Estimates, from a fitted model

Columns: ML-estimated mean atomic volume [Å³]; ML-estimated shear modulus μ [gigapascals]; ML-estimated thermal expansion coefficient [10⁻⁶ K⁻¹]; ML-estimated thermal conductivity [W/(m K)]
SnCo$_{4}$P$_{4}$H$_{12}$Se$_{22}$ = 20.1 11.1 17.3 1.55
NiCd$_{5}$Nd = 21.1 29.5 18.0 31.8
GaNaCs$_{2}$Cl$_{6}$ = 28.2 11.3 34.9 0.82
CrAl$_{2}$ = 14.32 64 16.0 13.1
CaZr$_{2}$NaI$_{11}$ = 40.1 6.8 28.0 0.469
Ba3Na8Tm2Hg6O16 = 16.22 27.5 16.9 0.94
AlGd = 24.3 38.7 13.7 10.5
cubic Sm$_{3}$Al$_{5}$O$_{12}$ (space group Ia-3d) = 11.12 106 7.3 8.6
tetragonal CrLi$_{8}$CsC$_{2}$O$_{8}$ (space group I-42m) = 11.37 29.7 20.9 1.67
InSmBa$_{2}$S$_{5}$ = 26.8 26.1 12.4 0.91
IrK$_{3}$Br$_{6}$O$_{12}$ = 18.95 9.4 34.6 1.20
HgS$_{0.4}$Se$_{0.6}$ = 26.6 15.8 7.9 0.77
AgSn$_{2}$V$_{3}$O$_{12}$ = 14.12 38.0 3.4 2.73
La$_{4}$Fe$_{5}$O$_{22}$Si$_{4}$ = 12.11 58 7.7 3.97
Cu$_{2.97}$Ni$_{0.03}$As$_{2}$O$_{8}$ = 11.66 37.5 10.4 3.44
DyBPd = 15.91 42.7 9.7 16.8